Estimated by a model fitted to DFT

ML-HSE06 run on bixbyite Y2O3, Mg in place of one Y atom next to an extra, interstitial Fe atom finished: charge-conserving binding energy for Mg_Y(-1) + Fe_i(+1) → Mg_Y–Fe_i(0) = 0.76 eV
ML-estimated HSE06 run on Si2N2O (space group Cmc21), one N atom in place of a host Si atom next to the Se_N substitutional defect (remark: shallow levels aren't counted) finished: 0/-1 ionization level above the VBM = 3.82 eV
estimated HSE06 run on Hf0.5Zr0.5O2 in hafnia's polar orthorhombic form, with Hf and Zr in alternate (001) planes, complex of arsenic in place of one hafnium atom and a La_Hf substitution finished: binding energy at E_F = the host's own trapped hole's level = 0.42 eV
ML-predicted HSE06 run on zinc-blende GaAs (space group F-43m), Si substituting for As and C at an interstitial site on neighbouring sites finished: binding energy (attraction positive) for Si_As(-1) + C_i(+1) → Si_As–C_i(0) = 0.95 eV
ML-HSE06 run on 4H-SiC, one N atom in place of a host C atom paired with I on the Si sublattice at nearest-neighbour distance finished: binding energy of the -1 complex = 2.16 eV
estimated HSE06 run on monoclinic ZrO2, I on O's site next to interstitial H (remark: shallow levels aren't counted) finished: 0/-2 thermodynamic level below the CBM = 0.3 eV
surrogate HSE06 run on sapphire (Al2O3), Li replacing an Al atom next to N substituting for O finished: charge-neutral pair binding energy = 2.42 eV
ML-predicted HSE06 run on InGaZnO4 (space group P2/m), nearest-neighbor pair of a missing Zn atom and a V_In vacancy, an ordered alloy (remark: shallow levels aren't counted) finished: transition level below conduction band (-2/-4) = 0.85 eV
ML-HSE06 run on rutile TiO2, Fe on Ti's site next to a vacancy of Ti finished: energy gain upon Fe_Ti(+1) + v_Ti(0) → Fe_Ti–v_Ti(+1) = 0.25 eV
surrogate r2SCAN run on zinc blende GaP, interstitial vanadium diffusion, q=+1 finished: migration barrier = 0.99 eV
ML-HSE06 run on cuprite Cu2O, nearest-neighbor pair of Si on the O site and substitutional N on the O sublattice finished: binding energy of the pair in charge state +1 = 1.12 eV
ML-predicted r2SCAN run on NiSi2 (space group Fm-3m), vacancy-mediated copper diffusion, fluorite-type, on Si's site, paired with a vacancy of Si finished: migration barrier = 1.69 eV
estimated HSE06 run on β-Ga2O3, one Zn atom in place of a host Ga atom as a nearest neighbour of the K interstitial finished: binding energy at E_F = the conduction band's bottom = 0.73 eV
ML-HSE06 run on monoclinic HfO2, Mo on Hf's site next to W on Hf's site finished: neutral binding energy = 0.05 eV
ML-predicted HSE06 run on α-quartz SiO2, one P atom in place of a host O atom as a nearest neighbour of the Na-on-Si substitution finished: binding energy (positive if they attract) (Fermi level at the valence band's top) = 8.16 eV
surrogate HSE06 run on wurtzite AlN (space group P63mc), one As atom in place of a host N atom directly beside the V_N defect (remark: shallow levels aren't counted) finished: energy of the +1/0 transition above the valence band top = 3.91 eV
ML-predicted r2SCAN run on fluorite CaF2, Sb interstitial, q = +5 finished: long-range migration barrier = 3.02 eV
ML-HSE06 run on cubic BAs (space group F-43m), K on B's site next to a vacancy of B (remark: shallow levels aren't counted) finished: +1/0 level, VBM-referenced = 0.06 eV
ML-predicted HSE06 run on BN (space group F-43m), Re on B's site next to interstitial Cl finished: binding energy of the complex formed via Re_B(0) + Cl_i(-1) → Re_B–Cl_i(-1) = 1.98 eV
ML-r2SCAN run on C54 TiSi2, substitutional Mg on the Si sublattice diffusing with a Si vacancy finished: migration barrier = 1.43 eV
ML-HSE06 run on wurtzite GaN (space group P63mc), single S atom replacing N in the first coordination shell of Mo occupying one Ga site finished: charge-conserving binding energy for Mo_Ga(0) + S_N(+1) + e⁻ → Mo_Ga–S_N(0) = 0.51 eV
ML-HSE06 run on diamond cubic Si (space group Fd-3m), complex of Al in place of one Si atom and Pd in place of one Si atom finished: Fermi-level-dependent binding energy at mid-gap = 0.7 eV
surrogate HSE06 run on β-Si3N4, complex of Li substituting for Si and a Mg_Si substitution finished: association energy for Li_Si(-1) + Mg_Si(-2) → Li_Si–Mg_Si(-3) = -0.43 eV
ML-HSE06 run on diamond, first-neighbour pair formed by the Cr interstitial and a vacancy left by a missing C atom (remark: shallow levels aren't counted) finished: depth of the -1/-2 level below the CBM = 0.09 eV
estimated HSE06 run on rutile SnO2 (space group P42/mnm), Si_Sn-Si_Sn pair finished: reaction energy gain for Si_Sn(+1) + Si_Sn(+1) → Si_Sn–Si_Sn(+2) = 0.52 eV
ML-predicted HSE run on ZrSiO4 (zirconium(IV) silicate) (space group I4_1/amd), pair made of Be replacing Zr and vanadium in an interstitial position finished: binding energy (positive if they attract) (between neutral defects) = 9.49 eV
estimated HSE06 run on hexagonal La2O3 (space group P-3m1), Si on O's site next to Te on O's site finished: pair binding energy (Si_O(+6) + Te_O(0) → Si_O–Te_O(+6)) = 1.48 eV
surrogate HSE06 run on SiGe, ordered as zinc blende (the real alloy is random), Au_Si-Co_i complex finished: stabilization energy of the pair in Au_Si(-2) + Co_i(+1) → Au_Si–Co_i(-1) = 1.04 eV
ML-HSE06 run on 2H-MoS2 (space group P63/mmc), single Si atom replacing Mo next to N occupying one S site (remark: shallow levels aren't counted) finished: position of the -1/-2 level above the VBM = 0.92 eV
ML-estimated HSE06 run on rock-salt MgO, Sn substituting for Mg next to a Cl atom at an interstitial site finished: stabilization energy of the pair in Sn_Mg(+2) + Cl_i(0) → Sn_Mg–Cl_i(+2) = 0.11 eV
ML-estimated HSE06 run on wurtzite ZnO, Lu on the Zn sublattice next to the N_i defect finished: binding energy of the 0 complex = 1.11 eV
ML-estimated r2SCAN run on LiTaO3, Si_int, q = -2, rhombohedral finished: hopping barrier for long-range diffusion = 1.21 eV